A fitted model's guesses for known or invented materials (not calculations):

When CaCdTe2 (space group Pm) is calculated with ML-r2SCAN+rVV10 and r2SCAN, the largest thickness coupling k2 is 4.1 %.
When Ba3V2N7 (space group Cmc21) is calculated with ML-r2SCAN+U and HSE06, the largest thickness coupling k2 is 5.0 %.
When Hf8SnB2O19 (space group Ama2) is calculated with ML-DFT-r2SCAN, the largest thickness coupling k2 is 3.4 %.
We ran ML-DFT-r2SCAN on CaIn(BO3)F (space group P-6) and found that its largest thickness coupling k2 is 0.4 %.